Estimated by a model fitted to DFT

1. I4/mcm Co2B(110) on a P4/mmm NbRu(110) substrate: estimated r²SCAN+rVV10 work of separation 5.62 J/m²
2. Fm-3m Cu(111) on an I41/amd Sn(110) substrate: estimated r²SCAN+rVV10 work of separation 2.12 J/m²
3. P63/mmc Hf(0001) on a Fm-3m NaCl(100) substrate: estimated r²SCAN+rVV10 (remark: this method failed a lab check: work of separation) work of separation 0.44 J/m²
4. Pm-3m TiRu(100) on a Fm-3m ThP(100) substrate: estimated r²SCAN+rVV10 work of separation 3.28 J/m²
5. Imma BaAg2(011) on I4/mcm CuAl2(101): estimated r²SCAN+rVV10 work of separation 1.58 J/m²
6. P63/mmc C(0001) on P63mc ZnS(0001)B: estimated r²SCAN+rVV10 (remark: this method failed a lab check: work of separation) work of separation 0.24 J/m²
7. Im-3m Mo(110) on P2/c ScNbO4(110): estimated r²SCAN+rVV10 (remark: this method failed a lab check: work of separation) work of separation 1.62 J/m²
8. Pm-3m FeNi3(111) on a Pm-3m HoRh(111) substrate: estimated r²SCAN+rVV10 work of separation 3.54 J/m²
9. I4/mmm TiAl3(101) on an Ibam V6Si5(010) substrate: estimated r²SCAN+rVV10 work of separation 3.56 J/m²
10. P-4m2 InGaP2(001) [zincblende (100)] on P21/m Bi2In4S9(100): estimated r²SCAN+rVV10 work of separation 0.51 J/m²
11. P-3m1 MgBe2N2(0001) on a Fm-3m Mg2Si(111) substrate: estimated r²SCAN+rVV10 work of separation 0.55 J/m²
12. C2/m Ti8Se3(001) on a P63/mmc Hf(10-10) substrate: estimated r²SCAN+rVV10 work of separation 3.25 J/m²
13. Y(0001)/Li-terminated LiAlO2(101) interface: estimated r²SCAN+rVV10 (remark: this method failed a lab check: a work of adhesion's change between two substrates) work of separation 1 J/m²
14. Pnma Ca2GeO4(010) on Fd-3m CoCr2O4(111): estimated r²SCAN+rVV10 work of separation 1.87 J/m²
15. I41md TaAs(101) on a Pm-3m LaPd3(100) substrate: estimated r²SCAN+rVV10 work of separation 3.18 J/m²
16. I-4 Ni3P(110) on a Fm-3m Pd(111) substrate: estimated r²SCAN+rVV10 work of separation 3.21 J/m²
17. P42/nmc HfO2(001) on an I4/mmm XeF2(101) substrate: estimated r²SCAN+rVV10 work of separation 0.52 J/m²
18. Pm-3m NdZn(100) on a R-3m NaScO2(10-14) substrate: estimated r²SCAN+rVV10 (remark: this method failed a lab check: work of separation) work of separation 0.9 J/m²
19. Na(110)/SnO2(110) interface: estimated r²SCAN+rVV10 (remark: this method failed a lab check: a work of adhesion's change between two substrates) work of separation 1.85 J/m²
20. P63/mmc Nb2AlC(0001) on a P-3m1 PdTe2(0001) substrate: estimated r²SCAN+rVV10 work of separation 2.97 J/m²
21. Pmn21 AgCu2PS4(010) on a C2/m As2Te3(001) substrate: estimated r²SCAN+rVV10 work of separation 0.33 J/m²
22. Nb(110)/MoN-terminated MoN(11−20) interface: estimated r²SCAN+rVV10 (remark: this method has passed no lab check, and failed one on pairs that react) work of separation 4.54 J/m²
23. Pm-3m Pd3Sn(111) on R3m NiS(11-20): estimated r²SCAN+rVV10 work of separation 1.69 J/m²
24. P21/c Bi2O3(10-1) on P21/c ZnAs2(100): estimated r²SCAN+rVV10 work of separation 0.59 J/m²